Values estimated by a neural network for real and hypothetical materials (not calculations):

According to ML-r2SCAN+rVV10 with HSE06 band edges, the monoclinic Al2O3(100)/tetragonal K2HgO2(001) heterojunction has a VBM of Al2O3 relative to K2HgO2 of -2.7 eV.
According to ML-r2SCAN+rVV10 with HSE06 band edges, the tetragonal ZnGeAs2(100)/trigonal La2O2S(01-11) heterojunction, fit 2 has a VBM of ZnGeAs2 relative to La2O2S of 2.3 eV.